A fitted model's guesses for known or invented materials (not calculations)

[ML-PBEsol] SrVGe3(30-31) slab in No. 194: work function = 3.83 eV
[ML-r2SCANh] Ba2PrSbO6 in R-3: electronic part of the relative permittivity (εel) = 3.84
[ML-r2SCAN+rVV10] Y8BTe3Se3 in R-3m: ħω_p = 2.34 eV
[ML-HSE06 + spin-orbit coupling] Si0.53125Ge0.34375Sn0.125/Si, (001) orientation, at the in-plane lattice constant of Si0.75Ge0.25 (remark: this method failed a lab check): valence-band edge of Si0.53125Ge0.34375Sn0.125 above that of Si = 0.67 eV
[ML-r2SCAN with HSE06 band edges] Ga4AsP3 in P-43m, Mg on Ga's site (remark: further charges may be stable): (0/-) defect level above the top of the valence band = 0.04 eV
[ML-r2SCAN+rVV10] RuAl(110) on MoSi2(001) (remark: this method failed a lab check): ideal work of separation = 4.20 J/m2
[ML-r2SCAN+rVV10 with HSE06 band edges] orthorhombic BaGeO3(001) deposited on cubic Cu2O(110): valence-band edge of BaGeO3 above that of Cu2O = -3.08 eV
[ML-r2SCAN] AgCrZrSe4 in No. 11: predicted band gap = 0.46 eV
[an ML model of a dielectric-dependent hybrid + spin-orbit coupling] β-AlGa0.75In0.25O3/β-Ga0.5Al1.5O3, (−201) orientation, at the in-plane lattice constant of β-Al1.5In0.25Ga0.25O3 (remark: this method failed a lab check): valence-band edge of β-AlIn0.25Ga0.75O3 above that of β-Al1.5Ga0.5O3 = 0.40 eV
[ML-r2SCAN+rVV10] In3GaBi4 in No. 215: formation energy = 0.03 eV atom⁻¹
[ML-r2SCAN] MgS2(210) slab in No. 205: valence band maximum below the vacuum level = 5.81 eV
[ML-r2SCAN] amorphous Bi42C30N22H6 at 2.497 g/cm³ (remark: a learned potential made the glass): static dielectric constant ε0 = 21.7
[ML-HSE06] Sr2LaAlO5 in No. 5: electronic part of the relative permittivity (εel) = 3.45
[ML-r2SCAN with HSE06 band edges] Ga3AlN4 in No. 215, O_N (remark: further charges may be stable): (+/0) defect level above the top of the valence band = 3.63 eV
[ML-r2SCAN+rVV10] a-Ga15Te39Sn46 (remark: a learned potential made the glass): ΔEf = -0.09 eV atom⁻¹
[ML-r2SCAN+rVV10] a-Ge25Sb67Te8 (remark: a learned potential made the glass): elastic modulus = 35.7 GPa
[ML-r2SCAN] Ni3MoO6 in No. 148: electronic part of the relative permittivity (εel) = 7.03
[ML-r2SCAN] Cd2Ni3O8 in No. 12, evaluated at temperature T = 300 K: monoisotopic lattice thermal conductivity = 14.5 W/m·K
[ML-r2SCAN+rVV10] film of cubic CaS(100) on hexagonal BN(0001), fit 2 (remark: this method failed a lab check): ideal work of separation = 0.32 J/m2
[ML-r2SCAN, quasi-harmonic to first order] ScLuN2 in No. 166: r²SCAN orientation-averaged coefficient of linear thermal expansion at 300 K = 8.1 ppm/°C
[ML-HSE06] SrCoNpO5 in No. 15: electronic part of the relative permittivity (εel) = 4.16
[ML-r2SCAN+rVV10 with HSE06 band edges] 1L TiS3 on an AuIn2(111) electrode (remark: this method failed a lab check): Schottky barrier height for electrons = 0.17 eV
[ML-r2SCAN] YMgAl4 in No. 164: ħω_p = 4.44 eV
[ML-r2SCAN+rVV10] V5Te4 in No. 87: predicted band gap = 0.00 eV